# Values estimated by a neural network for real and hypothetical materials

ML-r²SCAN and r²SCAN+rVV10 run on Al₁₁K₉PSb₁₃ (I4̄, no. 82) finished: static dielectric constant = 12
ML-r²SCAN run on Zn2In2O5 (P63/mmc) finished: static dielectric constant = 12
ML-r²SCAN run on As₂O₁₂SrW₂ (P2₁/c, no. 14) finished: static dielectric constant = 14
ML-r²SCAN+U and HSE06 run on Mn₂O₁₁Si₄ (P1̄, no. 2) finished: static dielectric constant = 6.1
ML-r²SCAN, with HSE06's ε∞ run on LaO₄Ta (P2₁/c, no. 14) finished: static dielectric constant = 49
ML-r²SCAN and r²SCAN+rVV10 run on BrK₂NO₂ (Pbca, no. 61) finished: static dielectric constant = 5.1
ML-r²SCAN+U, with PBEsol+U's ε∞ run on GaO₁₆SbTi₆ (C2/m, no. 12) finished: static dielectric constant = 73
ML-r²SCAN run on LaNb₃O₁₂Sr₃ (R3, no. 146) finished: static dielectric constant = 52
ML-r²SCANh run on GeO₇V₂ (Cmmm, no. 65) finished: static dielectric constant = 32
ML-r²SCAN run on F₄H₄LiMgN (R3m, no. 160) finished: static dielectric constant = 6.0
ML-r²SCAN and r²SCAN+rVV10 run on CsNdS2 (P63/mmc) finished: static dielectric constant = 12
ML-r²SCAN+rVV10 and HSE06 run on Cr₂MgSe₄ (Fd3̄m, no. 227) finished: static dielectric constant = 10
ML-r²SCAN run on CdCl₄Tl₂ (Pbam, no. 55) finished: static dielectric constant = 15
ML-HSEsol run on CaSiTe₄Tl₂ (Cm, no. 8) finished: static dielectric constant = 21
ML-r²SCAN and r²SCAN+rVV10 run on CdGaSbTe (R3m, no. 160) finished: static dielectric constant = 14
ML-r²SCAN+U and HSE06 run on CaCoO₁₂P₄ (C2/c, no. 15) finished: static dielectric constant = 5.6
ML-r²SCAN run on AuPSn (R3m, no. 160) finished: static dielectric constant = 14
ML-r²SCAN and r²SCAN+rVV10 run on O₄Sb₂Sn (R3̄m, no. 166) finished: static dielectric constant = 17
ML-r²SCAN+U run on Rb2KPuO5 (Immm) finished: static dielectric constant = 11
ML-r²SCAN run on Al2MoO6 (P-31m) finished: static dielectric constant = 31
ML-r²SCAN and r²SCAN+rVV10 run on AlCl₂ (Pnna, no. 52) finished: static dielectric constant = 8
ML-r²SCAN run on HfO₈RaV₂ (P3̄m1, no. 164) finished: static dielectric constant = 15
ML-r²SCAN run on Sr15Ta2Ti7Ge7O48 (P-1) finished: static dielectric constant = 63
ML-r²SCAN and r²SCAN+rVV10 run on CsS₂Sb (P1̄, no. 2) finished: static dielectric constant = 15
ML-r²SCAN+U and HSE06 run on MgCr3PdF15 (P1) finished: static dielectric constant = 5.5
ML-r²SCAN run on SiTe3P3S11 (Cc) finished: static dielectric constant = 13
ML-r²SCAN and HSE06 run on RbGeAlF6 (P-31c) finished: static dielectric constant = 10
ML-r²SCAN and r²SCAN+rVV10 run on BaCuLaSSe₂ (Cmcm, no. 63) finished: static dielectric constant = 14
ML-r²SCAN run on AgGaMg₂O₄ (I4̄2m, no. 121) finished: static dielectric constant = 8
ML-r²SCAN run on B₂CaGa₂O₇ (Cmcm, no. 63) finished: static dielectric constant = 9
ML-r²SCAN run on Al₂Ge₂S₇ (Imm2, no. 44) finished: static dielectric constant = 8
ML-r²SCAN+U and HSE06 run on NpO₄Y (P2₁/c, no. 14) finished: static dielectric constant = 19